Machine-learning estimates, not calculations

{"formula": "I4/mmm In(110) on Pm-3m Pd3Sn(111)", "xc": "ML-r2SCAN+rVV10", "work of separation [J/m²]": 2.31}
{"formula": "YPt2(110)/FeRh(100) stack", "xc": "ML-r2SCAN+rVV10", "work of separation [J/m²]": 3.75}
{"formula": "SiGe(110)/TiNb3O6(10-11) stack", "xc": "ML-r2SCAN+rVV10", "work of separation [J/m²]": 1.59}
{"formula": "ScB12(111)/CuAu(110) stack", "xc": "ML-r2SCAN+rVV10", "work of separation [J/m²]": 3.38}
{"formula": "P63/mmc Ti2AlC(0001) on Fd-3m LuRh2(111)", "xc": "ML-r2SCAN+rVV10", "work of separation [J/m²]": 5.31}
{"formula": "V6Si5(011)/Na(110) stack", "xc": "ML-r2SCAN+rVV10", "work of separation [J/m²]": 1.15}
{"formula": "R-3m NaScO2(0001) on 4H SiC(0001)A", "xc": "ML-r2SCAN+rVV10", "work of separation [J/m²]": 1.06}
{"formula": "I4/mcm Ta5Si3(110) on Pm-3m MgAu(100)", "xc": "ML-r2SCAN+rVV10", "work of separation [J/m²]": 3.09}
{"formula": "Al(100)/PbS(100) stack", "xc": "ML-r2SCAN+rVV10", "remark": "this method failed a lab check: work of separation", "work of separation [J/m²]": 0.79}
{"formula": "Fd-3m LaRh2(100) on F-43m ZnSe(110)", "xc": "ML-r2SCAN+rVV10", "remark": "this method failed a lab check: work of separation", "work of separation [J/m²]": 1.44}
{"formula": "Sb2Te(0001)/Li3P(0001) stack", "xc": "ML-r2SCAN+rVV10", "remark": "this method failed a lab check: work of separation", "work of separation [J/m²]": 0.48}
{"formula": "Sb2S3(100)/triclinic HfZrO4(001) [baddeleyite (001)] stack", "xc": "ML-r2SCAN+rVV10", "work of separation [J/m²]": 0.45}
{"formula": "P63/mmc Ru(0001) on Fm-3m Co2MnSn(110)", "xc": "ML-r2SCAN+rVV10", "work of separation [J/m²]": 4.53}
{"formula": "Nb(110)/ZrSi(001) stack", "xc": "ML-r2SCAN+rVV10", "work of separation [J/m²]": 3.45}
{"formula": "tetragonal MoO2(101)/LaInO3(110) stack", "xc": "ML-r2SCAN+rVV10", "remark": "this method failed a lab check: work of separation", "work of separation [J/m²]": 2.16}
{"formula": "ThOTe(001)/AlInP2(100) [zincblende (110)] stack", "xc": "ML-r2SCAN+rVV10", "work of separation [J/m²]": 0.28}
{"formula": "IrSi(101)/HfC(100) stack", "xc": "ML-r2SCAN+rVV10", "work of separation [J/m²]": 2.93}
{"formula": "PdTe2(0001)/AuSn(10-11) stack", "xc": "ML-r2SCAN+rVV10", "work of separation [J/m²]": 0.94}
{"formula": "ZrTe(10-10)/LaCrO3(001) stack", "xc": "ML-r2SCAN+rVV10", "remark": "this method failed a lab check: work of separation", "work of separation [J/m²]": 0.67}
{"formula": "hexagonal La(0001)/Zr3AlN(001) stack", "xc": "ML-r2SCAN+rVV10", "work of separation [J/m²]": 2.25}
{"formula": "Hf(0001) on Zr-ended SrZrO3(010) (orthorhombic perovskite structure)", "xc": "ML-r2SCAN+rVV10", "remark": "this method failed a lab check: a work of adhesion's change between two substrates", "work of separation [J/m²]": 2.03}
{"formula": "Fm-3m TaN(100) on Pnnm OsAs2(101)", "xc": "ML-r2SCAN+rVV10", "remark": "this method failed a lab check: work of separation", "work of separation [J/m²]": 2.95}
{"formula": "Ta2Si(101)/MgMoN2(0001) stack", "xc": "ML-r2SCAN+rVV10", "remark": "this method failed a lab check: work of separation", "work of separation [J/m²]": 1.87}
{"formula": "VRh3(110)/Cu3VS4(110) stack", "xc": "ML-r2SCAN+rVV10", "remark": "this method failed a lab check: work of separation", "work of separation [J/m²]": 2.85}
{"formula": "Au(100)/CaH2(001) stack", "xc": "ML-r2SCAN+rVV10", "remark": "this method failed a lab check: work of separation", "work of separation [J/m²]": 1.24}
{"formula": "YAg(111)/Zr3O(0001) stack", "xc": "ML-r2SCAN+rVV10", "work of separation [J/m²]": 2.78}
{"formula": "RuAl(110)/ZnAl2O4(001) stack", "xc": "ML-r2SCAN+rVV10", "remark": "this method failed a lab check: a work of adhesion's change between two substrates", "work of separation [J/m²]": 1.16}
{"formula": "Fd-3m LaRh2(111) on Fm-3m BaO(100)", "xc": "ML-r2SCAN+rVV10", "remark": "this method failed a lab check: work of separation", "work of separation [J/m²]": 1.03}
{"formula": "Hf(10-11)/V2AlC(0001) stack", "xc": "ML-r2SCAN+rVV10", "work of separation [J/m²]": 4.27}
{"formula": "SbI3(0001)/RbLuSe2(0001) stack", "xc": "ML-r2SCAN+rVV10", "work of separation [J/m²]": 0.31}
{"formula": "CoGe(001)/Cu3TaSe4(100) stack", "xc": "ML-r2SCAN+rVV10", "remark": "this method failed a lab check: work of separation", "work of separation [J/m²]": 1.63}
{"formula": "CrB4(101)/PbI2(0001) stack", "xc": "ML-r2SCAN+rVV10", "remark": "this method failed a lab check: work of separation", "work of separation [J/m²]": 0.43}